A fitted model's guesses for possibly hypothetical materials:

| Compound | Space group | Method | Absorption cross section per unit volume of a small sphere in water from 400 to 700 nm [μm²/μm³] |
|---|---|---|---|
| GeBi | R-3m | ML-r²SCAN+rVV10 | 9.5 |
| PdSr | Pnma | ML-r2SCAN | 24.0 |
| ZnNi4Sr2Ge3 | P-4m2, no. 115 | ML-r2SCAN | 28.5 |
| ErAl6V6Fe3Pt | P-4m2 | ML-r2SCAN | 12.1 |
| Co4LaGe6 | I-42m, no. 121 | ML-r2SCAN | 9.0 |
| Al4AuAgIn2 | Amm2, no. 38 | ML-r2SCAN | 7.67 |
| Ga7Ti | P4/mmm, no. 123 | ML-r2SCAN | 7.23 |
| SnZn2Zr2 | P4/m, no. 83 | ML-r2SCAN | 13.7 |
| Cr5Rh2Mg | Immm, no. 71 | ML-r2SCAN | 11.2 |
| Sn4InPd3Ba2 | P-4m2, no. 115 | ML-r2SCAN | 24.2 |
| CaPdCuSb2 | Cmmm | ML-r2SCAN | 18.2 |
| ScHfIr6 | P4/mmm | ML-r2SCAN | 12.8 |
| SiRuWIn | F-43m, no. 216 | ML-r2SCAN | 10.2 |
| CaGaSr | P3m1, no. 156 | ML-r2SCAN | 38.9 |
| Ni5Sc3Y2Nd5 | P312, no. 149 | ML-r2SCAN | 16.0 |
| ScZrSbAs | P-3m1, no. 164 | ML-r2SCAN | 12.9 |
| La3Zn9Ag8Au3 | R3m | ML-r2SCAN | 24.1 |
| ordered ZrTaAl0.5In0.5P | R-3m, no. 166 | ML-r2SCAN | 12.7 |
| Pt8Zn2Te | C2/m | ML-r2SCAN | 14.3 |
| RuIr5In4 | P4/mmm | ML-r2SCAN | 16.4 |
| ZnAs2P | Pm, no. 6 | ML-r²SCAN+rVV10 | 6.91 |
| Al4AuMgGe2 | R-3m, no. 166 | ML-r2SCAN | 7.29 |
| Sc5Sb3S | P63/mcm, no. 193 | ML-r2SCAN | 14.0 |
| ordered BaGe2.5Sn1.5N | Cmmm, no. 65 | ML-r2SCAN | 12.0 |